These calculated values have been blurred a little, so none is exact

## InP (F-43m), diffusion of the Ca_In-V_In complex, zinc-blende, -4 charge state
approximate HSE results
remark: The guest and the vacancy have formal charges of one sign, so they may repel, and be kept together only by the definition
migration barrier for 3D diffusion: 1.69 eV

## ordered Hf0.5Zr0.5O2 (Pc), substitutional yttrium impurity at the hafnium site complexed with a substitutional titanium impurity at the hafnium site (YHf–TiHf), ordered alloy
approximate HSE results
binding energy of the complex ((Ti_Hf-Y_Hf)′′′ from Ti_Hf′′ + Y_Hf′, energy released on pairing): 0.06 eV

## low quartz (SiO2), interstitial hydrogen complexed with interstitial fluorine (H_i–F_i)
approximate HSE results
remark: F_i can rearrange into a lower defect
binding energy of the complex ((F_i-H_i)′′ from F_i′ + H_i′, energy released on pairing): -0.47 eV

## Si-I, substitutional phosphorus complexed with substitutional gold (PSi–AuSi)
approximate HSE results
binding energy of the complex ((Au_Si-P_Si)^{•} from Au_Si^{×} + P_Si^{•}, energy released on pairing): 0.69 eV

## Al2O3 (R-3c), diffusion of the S_O-V_O complex, corundum, +2 charge state
approximate r²SCAN results
migration barrier for 3D diffusion: 2.5 eV

## 3C-SiC (F-43m), carbon monovacancy complexed with a substitutional phosphorus impurity at the silicon site (VC–PSi)
approximate HSE results
ε(3+/2+) − Ev: 0.78 eV

## Ru (P63/mmc), diffusion of the Mn_Ru-V_Ru complex, hcp
approximate r²SCAN results
migration barrier for 3D diffusion: 2.43 eV

## monoclinic HfO2, substitutional yttrium impurity at the hafnium site complexed with a substitutional niobium impurity at the hafnium site (YHf–NbHf)
approximate HSE results
Ec − ε(1+/0): 5.45 eV

## wurtzite GaN (P63mc), native nitrogen interstitial complexed with interstitial hydrogen (N_i–H_i)
approximate HSE results
binding energy of the complex ((H_i-N_i)^{•} from H_i^{•} + N_i^{×}, energy released on pairing): 1.88 eV

## β-Ga2O3 (C2/m), Be on Ga's site next to a vacancy of O
approximate HSE results
binding energy of the complex (EF = Ev + Eg/2, energy released on pairing): 2.24 eV

## GeO2 (P42/mnm), interstitial helium diffusion, rutile, neutral
approximate r²SCAN results
ΔEm ([0 0 1] direction): 0.18 eV

## wurtzite ZnO (P63mc), substitutional lithium impurity at the zinc site complexed with a substitutional lithium impurity at the zinc site (LiZn–LiZn)
approximate HSE results
remark: a level of Li_Zn(0) may be missing; Li_Zn probably holds its hole too weakly here
binding energy of the complex (p-type limit, EF = Ev, energy released on pairing): 0.29 eV

## CuAu-type In0.5Ga0.5As, indium monovacancy complexed with a substitutional silicon impurity at the indium site (VIn–SiIn), ordered alloy
approximate HSE results
remark: v_In can rearrange into a lower defect
binding energy of the complex (n-type limit, EF = Ec, energy released on pairing): 0.89 eV

## hexagonal La2O3 (P-3m1), interstitial hydrogen complexed with a substitutional silicon impurity at the lanthanum site (H_i–Si_La)
approximate HSE results
Ec − ε(2+/0): 1.76 eV

## wurtzite AlN, substitutional lithium impurity at the aluminum site complexed with a substitutional hafnium impurity at the aluminum site (LiAl–HfAl)
approximate HSE results
binding energy of the complex (neutral pair from neutral constituents, energy released on pairing): 4.46 eV

## diamond-cubic Ge (Fd-3m), S on Ge's site
approximate HSE results
ε(2+/1+) − Ev: 0.42 eV